Estimates, from a fitted model

# ML-estimated band-gap energy [electron-volts]; ML-estimated highest phonon frequency [cm⁻¹]
Cd0.7Cu0.3O is 1.60 508
Na0.05Rb0.95Ag2PS4 is 2.95 540
CsZnV3O9 is 2.61 1010
YAgS2 is 2.59 298
I4/m Sr2FePO6 is 2.29 928
NaCa2B3O7 is 5.67 1430
Cd5In2Se8 is 1.67 214
TbTeCl is 1.76 223
Tl3Zn2Te3Br7 is 2.06 207
Au0.9118Ag0.0582Se2 is 0.64 228
Ba0.999Be0.001ClI is 5.94 175
Ag2In2SnS6 is 1.71 351
Zn2Pd0.75Pt0.25O4 is 1.76 640
GdBiFe2S6 is 0.68 365
Ag6Cu(TeO5)2 is 1.70 706
NaInCl3 is 3.58 287